Formula, Symmetry, Case, Theory, Remark, (1+/0) level relative to the valence band maximum [eV]
triclinic ZnGe2O5, P-1, Tm at the Zn position (Tm_Zn), ML-HSE06 hybrid DFT, further charges may be stable; 4f levels left out, 4.08
rhombohedral BaPbF6 (barium hexafluoroplumbate), R-3m, Bi at the Pb position (Bi_Pb), ML-DD-RSH-CAM, further charges may be stable, 4.26
AgInS2, I-42d, S on In's site, ML-HSE06 hybrid DFT, further charges may be stable, 0.40
BaZn2(PO4)2, P21/c, Yb on Ba's site, ML-DD-RSH-CAM, further charges may be stable, 4.97